Machine-learning estimates, not calculations

ML-HSE06 run on β-Ga2O3, C substituting for Ga adjacent to H at an interstitial site finished: charge-conserving binding energy for C_Ga(+1) + H_i(+1) + 2 e⁻ → C_Ga–H_i(0) = 1.85 eV
estimated HSE06 run on m-ZrO2, Ge on the Zr site next to an extra, interstitial N atom finished: reaction energy gain for Ge_Zr(-2) + N_i(-2) → Ge_Zr–N_i(-4) = -0.43 eV
estimated HSE06 run on α-Al2O3 [R-3c], Li_Al substitution next to Y on the Al site finished: energy gain upon Li_Al(+1) + Y_Al(0) → Li_Al–Y_Al(+1) = 0.77 eV
estimated HSE06 run on wurtzite GaN, Ca substituting for Ga with C substituting for N as its nearest neighbour finished: E_B (neutral) = 0.76 eV
ML-HSE06 run on monoclinic HfO2 [P21/c], P on the O sublattice in the first coordination shell of N at a site normally held by O finished: defect-pair binding energy for N_O(-1) + P_O(+5) → N_O–P_O(+4) = 3.17 eV
ML-predicted HSE06 run on rutile SnO2, P_Sn-V_Sn complex finished: binding energy (positive if they attract) (P_Sn(+1) + v_Sn(-3) → P_Sn–v_Sn(-2)) = 2.23 eV
ML-estimated HSE06 run on rhombohedral LaAlO3, Be on Al's site next to In on Al's site finished: E_B (neutral) = 0.17 eV
estimated HSE06 run on α-quartz SiO2, one N atom in an interstitial position and substitutional As on the Si site side by side finished: equilibrium binding energy at mid-gap = 2.51 eV
ML-HSE06 run on crystalline InGaZnO4, with Ga and Zn ordered in rows, Mg_Ga-Na_Zn complex finished: binding energy of the complex formed via Mg_Ga(0) + Na_Zn(-1) → Mg_Ga–Na_Zn(-1) = 0.18 eV
ML-estimated HSE06 run on 4H-SiC, nearest-neighbor pair of a lithium interstitial and germanium at a silicon site finished: binding energy of the +1 complex = 0.12 eV
ML-estimated HSE06 run on rutile (TiO2), 1NN complex of an extra Cr atom between lattice sites with substitutional Nb on the Ti site finished: defect-pair binding energy for Nb_Ti(+1) + Cr_i(0) → Nb_Ti–Cr_i(+1) = 0.19 eV
estimated HSE06 run on bulk hexagonal BN, Ta at a site normally held by B and the N monovacancy side by side finished: energy released by the reaction Ta_B(0) + v_N(+1) → Ta_B–v_N(+1) = 4.23 eV
ML-estimated HSE06 run on fluorite CaF2, interstitial Cu and one Mn atom in an interstitial position side by side finished: complex binding energy for total charge -2 = 0.15 eV
ML-HSE06 run on bulk 2H-WSe2, Si replacing a W atom next to a vacancy on the W site finished: binding energy when E_F lies at mid-gap = 0.64 eV
ML-DFT-HSE06 run on diamond cubic elemental silicon, complex formed by a substitutional Cl atom and a substitutional vanadium atom finished: binding energy Eb ((Cl_Si–vanadium_Si)⁺² from Cl_Si⁺² + vanadium_Si⁰, positive if bound) = 1.86 eV
surrogate HSE06 run on hexagonal GeO2, Lu on the Ge sublattice paired with the Ta-on-Ge substitution at nearest-neighbour distance finished: binding energy for all-neutral constituents = 4.36 eV